Estimated by a model fitted to DFT

We ran estimated HSE06 on interstitial F next to interstitial Na in 4H-SiC (remark: shallow levels aren't counted) and found that its transition level for +2/0 relative to the VBM is 0.57 eV.
We ran estimated HSE06 on the H_i defect and one W atom in place of a host Hf atom side by side in polar orthorhombic HfO2 (remark: shallow levels aren't counted) and found that its +2/+1 thermodynamic level (from VBM) is 3.3 eV.